TiO2 (100) (P4_2/mnm) contacted by TaN (10-10) (P-6m2), coincidence cell 2 by ML-r2SCAN+rVV10 with HSE06 band edges (remark: this method failed a lab check) → electron barrier 0.90 eV
ordered K0.5Li1.5CeCl6 in P-31m by ML-r2SCAN+rVV10 → formation energy -2.19 eV/atom
Na3Cd2RuO6 in C2/m by ML-r²SCAN → hole mass 3.9 m_e
MgCN2 (11-20) contacted by PtCoO2 (0001) by ML-r2SCAN+rVV10 with HSE06 band edges (remark: this method failed a lab check) → electron barrier 2.35 eV
MnBi7As8WS25 in P4/mmm by ML-r2SCAN+rVV10 → bulk modulus 34.9 GPa
NbPtSi–Si (100) interface, with interfacial Ag by ML-r2SCAN with HSE06 band edges (remark: this method failed a lab check) → electron barrier 0.59 eV
non-crystalline Si–C–H (35 at.% Si, 46 at.% C and 19 at.% H, ρ = 2.650 g/cm³) by ML-r²SCAN (remark: a learned potential made the glass) → static dielectric constant 9.6
amorphous SiO2–HfO2 dielectric stack incorporating a layer of La–Na–O with cation fractions of 50% La and 50% Na by ML-r²SCAN (remark: a learned potential made the glass; this method failed a lab check; the HfO2 is largely crystalline) → threshold shift -1.200 V